Rough figures, taken from calculations and perturbed at random.

The approximate r2SCAN meta-GGA ΔE_seg (Al₀.₅Ga₀.₅As bulk → interface) for Si_Al or Si_Ga at the Al₀.₅Ga₀.₅As/GaAs(001) interface (1.56×10¹⁴ cm⁻²) is about 0.02 eV.
We consider Sc on Hf's site next to Ta on Hf's site in HfZrO4 (Pc, an ordered alloy), for which the approximate HSE06 hybrid DFT metastable charge-state transition level (2−/3−) under the CBM is 0.6 eV.
Method: approximate PBE0; property: pair binding energy ((In(Ga)–Sn(Ga))¹⁺ formed from In(Ga)⁰ + Sn(Ga)¹⁺, energy released on pairing); structure: a complex of Ga-site In and Ga-site Sn (In(Ga)–Sn(Ga)) in beta-gallium sesquioxide (C2/m); value: -0.5 eV.
Here the conduction band step from InSb to Hg₀.₄₃₇₅Mg₀.₅₆₂₅Te for the InSb–Hg₀.₄₃₇₅Mg₀.₅₆₂₅Te heterointerface, pseudomorphic on InSb(110) (remark: this method failed a lab check: barrier for electrons) is given by approximate HSE06 + spin-orbit coupling as 0.38 eV.
Note on a Σ27(115) iridium grain boundary (second variant) with hydrogen replacing the host atom at the small-volume site: average segregation energy per defect with approximate r2SCAN (Ansatz, on a learned potential's structure, mesh ang: 24) is about -0.4 eV.
System: a vacancy of O next to a vacancy of Zr in HfZrO4 (Pc, an ordered alloy); functional: approximate HSE06 hybrid DFT; metastable charge-state transition level (1−/2−) under the CBM: about 4.12 eV.
The approximate HSE06 hybrid DFT result for the pair binding energy (neutral pair from neutral constituents, energy released on pairing) of a complex of Pt at a substitutional site and the O interstitial (Pt(Si)–Oᵢ) in elemental silicon-I is 0.64 eV.
